lanthanum vanadate (I41/a), migration of the La vacancy, ion charge: 3, path: the easiest by ML-HSE06 on a learned potential's paths → activation barrier for hopping 2.4 eV
C8 Ru6 V7 (P6/m), interstitial C (C_{i}) diffusion, path: the easiest by ML-r2SCAN on a learned potential's paths → activation barrier for hopping 1.3 eV
Ni3 O3 S12 W4 (P4mm), migration of the Ni vacancy, ion charge: 2, path: the easiest by ML-r2SCAN+U on a learned potential's paths → activation barrier for hopping 1.5 eV
N7 S1 Ti8 (Fm-3m), migration of the N vacancy, path: the easiest by ML-r2SCAN on a learned potential's paths → activation barrier for hopping 3.7 eV
Hf1 Mg1 S3 (R3), migration of the S vacancy, ion charge: -2, path: the easiest by ML-HSE06 on a learned potential's paths → activation barrier for hopping 1.3 eV
Mg3 O1 Si1 (Imma), interstitial Mg (Mg_{i}) diffusion, ion charge: 2, path: the easiest by ML-HSE06 on a learned potential's paths → activation barrier for hopping 0.1 eV
Ca2AgAuO4 (Cmce), Ca migration by the vacancy mechanism, charge: 3, path: the easiest by ML-HSE06 on a learned potential's paths → activation barrier for hopping 1.1 eV
manganese (Im-3m), interstitial Mn (Mn_{i}) diffusion, path: the easiest by ML-r2SCAN on a learned potential's paths → activation barrier for hopping 0.3 eV
Ag1 In1 Mg2 S4 (I-42m), migration of the Ag vacancy, ion charge: 1, path: the easiest by ML-r2SCAN on a learned potential's paths → activation barrier for hopping 1.4 eV
Cr1 Ge2 V1 (Amm2), interstitial Ge (Ge_{i}) diffusion, path: the easiest by ML-r2SCAN on a learned potential's paths → activation barrier for hopping 0.4 eV
C3 Nb2 Ti2 (C2/m), migration of the C vacancy, path: the easiest by ML-r2SCAN on a learned potential's paths → activation barrier for hopping 3.9 eV
cadmium silicon arsenide (I-42d), migration of the Cd vacancy, ion charge: 2, path: the easiest by ML-r2SCAN on a learned potential's paths → activation barrier for hopping 0.8 eV
Ca3Au2 (R-3), Ca migration by the vacancy mechanism, path: the easiest by ML-r2SCAN on a learned potential's paths → activation barrier for hopping 0.5 eV
Ba5NbN5 (Pbcm), Ba migration by the vacancy mechanism, charge: 2, path: the easiest by ML-r2SCAN on a learned potential's paths → activation barrier for hopping 0.9 eV
SrNi2As2Ir3Rh3 (P63mc), Sr migration by the vacancy mechanism, path: the easiest by ML-r2SCAN on a learned potential's paths → activation barrier for hopping 2.0 eV
O8 Pb1 Ti3 (P2), migration of the O vacancy, ion charge: -2, path: the easiest by ML-r2SCAN on a learned potential's paths → activation barrier for hopping 1.1 eV